Output of a DFT surrogate for materials that may not exist (not calculations)

[ML-r²SCAN+rVV10 with HSE06 band edges] LiTa3O8(010) (C2/c)/BeS(100) (F-43m) heterojunction: ΔEv (LiTa3O8 relative to BeS) = -2.67 eV
[ML-r²SCAN+rVV10 with HSE06 band edges] CuBS2(110) (I-42d)/SrMg2As2(10-11) (P-3m1) heterojunction: ΔEv (CuBS2 relative to SrMg2As2) = -1.56 eV
[ML-r²SCAN+rVV10 with HSE06 band edges] InGaSb2(100) (P-4m2) [zincblende (110)]/RbI(110) (Fm-3m) heterojunction: ΔEv (InGaSb2 relative to RbI) = 2.63 eV
[ML-r²SCAN+rVV10 with HSE06 band edges] Na2S(111) (Fm-3m)/Ba3P2O8(0001) (R-3m) heterojunction: ΔEv (Na2S relative to Ba3P2O8) = 1.67 eV
[ML-r²SCAN+rVV10 with HSE06 band edges] CdCl2(0001) (R-3m)/BN(110) (F-43m) heterojunction: ΔEv (CdCl2 relative to BN) = -0.95 eV
[ML-r²SCAN+rVV10 with HSE06 band edges] YBO3(100) (Cmcm)/TeO2(101) (P41212) heterojunction: ΔEv (YBO3 relative to TeO2) = -0.41 eV
[ML-r²SCAN+rVV10 with HSE06 band edges] R-3c IrF3(10-14) on F-43m ScPdSb(110): ΔEv (IrF3 relative to ScPdSb) = -1.01 eV
[ML-r²SCAN+rVV10 with HSE06 band edges] TiO2(101) (P42/mnm)/SrAs2O6(11-20) (P-31m) heterojunction: ΔEv (TiO2 relative to SrAs2O6) = 1.71 eV
[ML-r²SCAN+rVV10 with HSE06 band edges] GaN(11-20) (P63mc)/CuInS2(110) (I-42d) heterojunction: ΔEv (GaN relative to CuInS2) = -1.09 eV
[ML-r²SCAN+rVV10 with HSE06 band edges] P(010) (Cmce)/InSb(110) (F-43m) heterojunction: ΔEv (P relative to InSb) = 0.16 eV
[ML-r²SCAN+rVV10 with HSE06 band edges] Cu2MgSiSe4(010) (Pmn21)/Ga2O3(100) (C2/m) heterojunction, lattice match 2: ΔEv (Cu2MgSiSe4 relative to Ga2O3) = 2.53 eV
[ML-r²SCAN+rVV10 with HSE06 band edges] AlAs(110) (F-43m)/Ba2ZnO3(010) (C2/c) heterojunction: ΔEv (AlAs relative to Ba2ZnO3) = -0.70 eV
[ML-r²SCAN+rVV10 with HSE06 band edges] Ge2ON2(110) (Cmc21)/GeO2(10-10) (P3121) heterojunction: ΔEv (Ge2ON2 relative to GeO2) = 0.90 eV
[ML-r²SCAN+rVV10 with HSE06 band edges] R-3m Al4C3(0001) on P42/mnm TiO2(101): ΔEv (Al4C3 relative to TiO2) = 2.30 eV
[ML-r²SCAN+rVV10 with HSE06 band edges] Ibam SiS2(100) on Fd-3m MgSc2S4(110): ΔEv (SiS2 relative to MgSc2S4) = -0.61 eV
[ML-r²SCAN+rVV10 with HSE06 band edges] InGaP2(100) (P-4m2) [zincblende (110)]/SiO2(01-11) (P3221) heterojunction, lattice match 2: ΔEv (InGaP2 relative to SiO2) = 3.37 eV
[ML-r²SCAN+rVV10 with HSE06 band edges] R3m GeTe(11-20) on P212121 BaSiO3(001): ΔEv (GeTe relative to BaSiO3) = 3.53 eV
[ML-r²SCAN+rVV10 with HSE06 band edges] NiBr2(0001) (R-3m)/Zn3Mo2O9(001) (P21/m) heterojunction: ΔEv (NiBr2 relative to Zn3Mo2O9) = -0.02 eV
[ML-r²SCAN+rVV10 with HSE06 band edges] TeO2(101) (P41212)/Xe(111) (Fm-3m) heterojunction: ΔEv (TeO2 relative to Xe) = 1.03 eV
[ML-r²SCAN+rVV10 with HSE06 band edges] InVO4(010) (Cmcm)/SrBi2Ta2O9(100) (Cmc21) heterojunction: ΔEv (InVO4 relative to SrBi2Ta2O9) = -0.59 eV
[ML-r²SCAN+rVV10 with HSE06 band edges] F-43m CdTe(100) on P4/nmm BiOI(001): ΔEv (CdTe relative to BiOI) = 2.00 eV
[ML-r²SCAN+rVV10 with HSE06 band edges] InGaP2(112) (P-4m2) [zincblende (110)]/MgCN2(01-12) (R-3m) heterojunction: ΔEv (InGaP2 relative to MgCN2) = 1.73 eV
[ML-r²SCAN+rVV10 with HSE06 band edges] SrHfO3(010) (Pnma)/Ba2ZnO3(001) (C2/c) heterojunction, lattice match 2: ΔEv (SrHfO3 relative to Ba2ZnO3) = -0.29 eV
[ML-r²SCAN+rVV10 with HSE06 band edges] AlGaN2(100) (Pmc21) [wurtzite (11-20)]/BN(100) (F-43m) heterojunction: ΔEv (AlGaN2 relative to BN) = -0.67 eV